Surrogate-model predictions

cubic NdCd(100)/cubic Al(111) interface by ML-predicted r2SCAN+rVV10 → work of separation 2.2 J/m²
P-3m1 Mg3Sb2(10-11) on P212121 BaSiO3(001) by ML-predicted r2SCAN+rVV10 → work of separation 0.9 J/m²
tetragonal Pd4S(110)/tetragonal Ta2B(101) interface by ML-predicted r2SCAN+rVV10 → work of separation 5.2 J/m²
orthorhombic LiC(101)/hexagonal AgAlO2(11-20) interface by ML-predicted r2SCAN+rVV10 → work of separation 0.9 J/m²